1. Ga3B2H5F20 [P2_1/m, monoclinic]: ML-HSE06 predicted band gap with SOC 8.65 eV
2. Sr2Ta2O4(SeO3)3 [P2_1/c, monoclinic]: ML-HSE06 predicted band gap with SOC 4.81 eV
3. gold indium silicide AuIn2Si2 [P4/mbm, tetragonal]: ML-r²SCAN predicted band gap with SOC 0.00 eV
4. Sc6FSb2 [P-62m, hexagonal]: ML-r²SCAN predicted band gap with SOC 0.00 eV
5. Ta-Mo-Sn compound Ta3MoSn4 [Imm2, orthorhombic]: ML-r²SCAN predicted band gap with SOC 0.00 eV
6. Y2RuIrGe2 [Pmc21]: ML-r²SCAN predicted band gap with SOC 0.00 eV
7. Rb3Bi2SbTe6 [P-3, trigonal]: ML-HSE06 predicted band gap with SOC 0.93 eV
8. Cs2CuO2 [I4/mmm]: ML-r²SCAN+rVV10 predicted band gap with SOC 0.47 eV